A fitted model's guesses for materials that may not exist (not simulated directly).

According to ML-r²SCAN, the (11-20) facet of Cr₃CoCu₂ [P-3m1, no. 164] has a work function of 4.64 eV. According to ML-r²SCAN, the (100) facet of Fe₈Te₃As₂ [C2/c, no. 15] has a work function of 4.40 eV.